| formula | space group | case | method | remark | result |
|---|---|---|---|---|---|
| Y4NbIn2Pd14 | Cmcm, orthorhombic | - | ML-DFT (r2SCAN) | - | interband ε_2 at 1.25 eV 28.9 |
| K2CaYbBi2 | P-4m2 | - | ML-r2SCAN+rVV10 | - | estimated SOC-corrected band gap 0.00 eV |
| CsYSnBr6 | P312, trigonal | - | ML-r2SCAN+rVV10 | - | effective hole mass along the crystallographic c axis 17.3 mₑ |
| Ti2MnAl | Fm-3m | - | ML-DFT (r2SCAN) | - | absolute DOS spin polarization at E_F 24.0 % |
| LaNbSn | P4/nmm, tetragonal | - | ML-DFT (r2SCAN) | - | crystal density 7.21 g/cc |
| Tl3H6LiO7P | P-1, triclinic | - | ML-r2SCAN+rVV10 | - | phonon free energy F_ph(200 K) 126.5 meV/atom |
| Ca5RhIn2 | Pbam, orthorhombic | - | ML-DFT (r2SCAN) | - | visible light transmittance of a 10 nm film 37.2 % |
| SrBe2Te2Se | Cc, monoclinic | - | ML-hybrid DFT (HSE06) | - | electronic contribution to the polarizability 22.9 Å³ per formula unit |
| LaBi3O6 | P6/m, hexagonal | - | ML-DFT (r2SCAN) | - | phonon free energy F_ph(200 K) 24.8 meV/atom |
| SiPd6Rh | P4/mmm, tetragonal | - | ML-DFT (r2SCAN) | - | C44 75.1 GPa |
| Sr2Ca14Y3Mn8Pt21 | P1 | - | ML-DFT (r2SCAN) | - | formation energy per atom including spin-orbit coupling -0.87 eV atom⁻¹ |
| SrMg2Sn2 | I4/mmm, tetragonal | - | ML-DFT (r2SCAN) | - | zero-point energy correction 25.2 meV/atom |
| BaLiAsSe3 | C2/m, monoclinic | - | ML-r2SCAN with spin–orbit coupling | - | magnitude of the conduction-band spin splitting 0.0 meV |
| BaMg6Sn2 | P4/mmm, tetragonal | - | ML-DFT (r2SCAN) | probably metallic, and in good metals electrons carry most of the heat | κ_ph,min 0.624 W/mK |
| La2Zn3Au | Fmmm, orthorhombic | - | ML-DFT (r2SCAN) | - | interband ε_2 at 0.5 eV 89 |
| Ni4PtCu4 | I4/mmm, tetragonal | - | ML-DFT (r2SCAN) | - | C33 244 GPa |
| CdZnS2 | P-4m2, tetragonal | Tb_Cd | ML-hybrid DFT (HSE06) | further charges may be stable; 4f levels left out | (0/+) CTL below the CBM 0.03 eV |
| CsCeIn2Cl6 | R3, rhombohedral | - | ML-hybrid DFT (HSE06) | - | estimated minimum direct band gap 4.05 eV |
| AcZn2 | P63/mmc, hexagonal | - | ML-DFT (r2SCAN) | - | solar absorptance at zero transmittance 33.8 % |
| MgIr2Si2 | P6/mmm, hexagonal | - | ML-DFT (r2SCAN) | - | magnetization 0.024 T |
| Sr3Ti2Nb2IrPd2 | I4/mmm | - | ML-DFT (r2SCAN) | - | d ln M/d ln V 2.20 |
| Ga4RuPdSn2 | P-6m2 | - | ML-DFT (r2SCAN) | - | width of the photon-energy range with hyperbolic dispersion 0.000 eV |
| BePH | Pmc21, orthorhombic | - | ML-r2SCAN with spin–orbit coupling | - | spin splitting ΔE_VB 0.02 meV |
| K2SnTe3(11-1) surface | C2/m, monoclinic | from the bulk band edges | ML-hybrid DFT (HSE06) | - | electron affinity 3.38 eV |